formula	space group	theory	formation enthalpy [eV atom⁻¹]
Fr₆Sn₈BiSb	Cm, #8	ML-r²SCAN	-0.34
Cu3Zn2Ga	Cmmm	ML-r²SCAN	-0.09